Machine-learning estimates, not calculations

- 2H-MoS2, cobalt at an interstitial site adjacent to chlorine at an interstitial site: ML-estimated hybrid DFT (HSE06) binding energy (positive if they attract) (Cl_i(0) + Co_i(+1) → Cl_i–Co_i(+1)) 0.29 eV
- HfO2 in Pca21, C on O's site next to P on Hf's site: ML-hybrid DFT (HSE06) binding energy (positive if they attract) (between neutral defects) 3.52 eV